Surrogate-model predictions

Formula	Symmetry	Case	Method	Result
monoclinic ZrO$_{2}$	-	beryllium in an interstitial position neighboring a niobium atom occupying a zirconium lattice site (Be$_\text{i}$–Nb$_\text{Zr}$)	ML-estimated HSE06	binding energy E$_{b}$ (isolated defects minus complex) for (Nb$_\text{Zr}$–Be$_\text{i}$)′ formed from Nb$_\text{Zr}$′ + Be$_\text{i}^{×}$ 0.3 eV
HfO2	Pca21	Al on Hf's site next to In on Hf's site	estimated HSE06	binding energy E$_{b}$ (isolated defects minus complex) for (Al$_\text{Hf}$–In$_\text{Hf}$)$^{×}$ formed from Al$_\text{Hf}^{×}$ + In$_\text{Hf}^{×}$ 1.24 eV
alpha-quartz SiO$_{2}$	-	carbon in an interstitial position neighboring a phosphorus atom occupying a silicon lattice site (C$_\text{i}$–P$_\text{Si}$)	ML-predicted HSE06	binding energy E$_{b}$ (isolated defects minus complex) for (P$_\text{Si}$–C$_\text{i}$)$^{×}$ formed from P$_\text{Si}^{•}$ + C$_\text{i}$′ 2.3 eV
alpha-Al$_{2}$O$_{3}$	-	magnesium atom occupying an aluminum lattice site neighboring an iron atom occupying an aluminum lattice site (Mg$_\text{Al}$–Fe$_\text{Al}$)	ML-HSE06	binding energy E$_{b}$ (isolated defects minus complex) for (Fe$_\text{Al}$–Mg$_\text{Al}$)′′ formed from Fe$_\text{Al}$′ + Mg$_\text{Al}$′ -0.41 eV
4H-SiC	#186	chlorine atom occupying a carbon lattice site neighboring a chlorine atom occupying a carbon lattice site (Cl$_\text{C}$–Cl$_\text{C}$)	estimated HSE06	binding energy E$_{b}$ (isolated defects minus complex) for (Cl$_\text{C}$–Cl$_\text{C}$)′′ formed from Cl$_\text{C}$′ + Cl$_\text{C}$′ 0.63 eV